Within ML-r2SCAN+rVV10, the 1T-Nb2SnS2 bilayer (remark: this method failed a lab check) is found to have a work of separation of 0.432 J/m².